Surrogate-model predictions for known or invented materials

NaSmCoVO6 (space group P21)
functional: ML-r2SCAN+U
universal anisotropy index: 0.100

Y8As4P3S (space group R-3m)
functional: ML-r2SCAN+rVV10
universal anisotropy index: 0.45

In3HgSbTe4Se3 (space group P3121)
functional: ML-r2SCAN+rVV10
universal anisotropy index: 1.10

Cu2BaSnTe3S (space group Cm)
functional: ML-r2SCAN+rVV10
universal anisotropy index: 0.99

Sc2CoSi2 (space group P3m1)
functional: ML-r²SCAN
universal anisotropy index: 0.150

Ag6SbZn (space group P4/mmm)
functional: ML-r²SCAN
universal anisotropy index: 2.22

gold nickel carbide Au3NiC4 (space group C2/m)
functional: ML-r²SCAN
universal anisotropy index: 11.6

Sc29GaCo12Cu4Sn2 (space group P4/mmm)
functional: ML-r²SCAN
universal anisotropy index: 0.110